Approximate values: calculated results with some random noise added.

Within the approximate HSE06 approximation, the (5+/3+) thermodynamic transition level above the valence band edge for a N–S defect pair (N_i–S_O) in m-HfO2 (remark: S_O–N_i(+5) can rearrange into a lower defect; S_O–N_i(+5) may not be converged; S_O–N_i(+3) can rearrange into a lower defect; S_O–N_i can rearrange into a lower defect; a level of S_O–N_i may be missing) takes the value 0.9 eV.
Q: What is the approximate HSE06 metastable (3+/2+) thermodynamic transition level below the conduction band edge for an Y–N defect pair (Y_Hf–N_O) in ferroelectric orthorhombic HfO2? A: about 4.93 eV.
For a substitutional tin impurity at the amorphous-Ti0.50Si0.50-on-Si contact (sample 10, atomic plane 1, Si site 2, first shell of 2 Ti and 2 Si), the change in electron barrier height (ΔΦ_B,n) expected from approximate r2SCAN (VASP, unrelaxed, k points: 2, spin orbit: False) is about 0.02 eV.
In approximate HSE06, the E_bind (energy released on pairing) for E_F = E_v + E_g/2 associated with a vacancy–N defect pair (V_O–N_O) in tetragonal HfSiO4 (I4_1/amd, No. 141) is about 0.4 eV.
The entry for migration of the Ni_Zn–V_Zn pair in wurtzite ZnO (2- charge state, unpaired electrons: 2) records the approximate r2SCAN energy at the top of the highest solute-atom jump as 0.93 eV.
The table lists the approximate r2SCAN ΔE (substituting for Ga in bulk GaAs, relative to the main interface site) for beryllium sitting on gallium or indium sites where the In0.25Ga0.75As layer meets the underlying GaAs(001) (1.56×10¹⁴ atoms/cm²) as 0.14 eV.
For the ΔE_c (In0.4375Al0.5625As relative to InAs0.3125P0.6875) for InAs0.3125P0.6875/In0.4375Al0.5625As on InP(001), the approximate HSE06 with spin–orbit coupling value is about 0.4 eV.
This section concerns an Y–Ca defect pair (Y_Zr–Ca_Zr) in baddeleyite (ZrO2) (remark: the host may rearrange around Ca_Zr–Y_Zr(-1)), whose metastable (-/2-) thermodynamic transition level below the conduction band edge in approximate HSE06 is about 3.2 eV.
The upper bound on the 3D migration barrier obtained with approximate r2SCAN for interstitial Mn (Mn_i) diffusion in 4H-SiC (2+ charge state, unpaired electrons: 5) is about 2.53 eV.
In the case of Ga on Al's site next to N on O's site in alpha-Al2O3 (R-3c), the E_bind (energy released on pairing) for (Ga_Al–N_O)× formed from Ga_Al× + N_O× from approximate r2SCAN is about 0.35 eV.
Method: approximate r2SCAN; property: ΔE_v (Al0.5Ga0.5As relative to GaAs); structure: the Al0.5Ga0.5As-on-GaAs(001) heterointerface; value: about -0.17 eV.
[approximate HSE06] The E_bind (energy released on pairing) for (Lu_Hf–Li_i)′ formed from Lu_Hf′ + Li_i× for a Li–Lu defect pair (Li_i–Lu_Hf) in baddeleyite-type HfO2 (remark: some electrons of Lu_Hf–Li_i(-1) may be the host's own) is about 0.38 eV.
For interfacial As-site Sb in the AlAs/GaAs(001) heterostructure (1.56×10¹⁴ atoms/cm²), the approximate r2SCAN band offset shift (AlAs − GaAs) is about 0.00 eV.
As for Se in a void of the film (site 2, with 2 Ti, 4 Ge and 2 Si as neighbours) at a contact of amorphous Ti0.50(Si,Ge)0.50 on Si0.5Ge0.5, sample 21, the E_seg relative to the bulk with approximate r2SCAN (VASP, relaxed) comes out at about -2.6 eV.
The ΔE_c (Si0.03125Ge0.96875 relative to Si0.28125Ge0.71875) that approximate HSE06 with spin–orbit coupling assigns to the Si0.28125Ge0.71875–Si0.03125Ge0.96875 heterointerface on a (001) Ge substrate is 0.3 eV.
Within the approximate HSE06 approximation, the E_bind (energy released on pairing) for neutral defects for Ga on Ge's site next to In on Ge's site in diamond-cubic Ge (Fd-3m) takes the value 0.17 eV.
The approximate r2SCAN with hybrid band edges number for the conduction band discontinuity (SrO minus Si) of SrO on a Si substrate (remark: a learned potential made the glass; this method failed its lab check) is 0.95 eV.
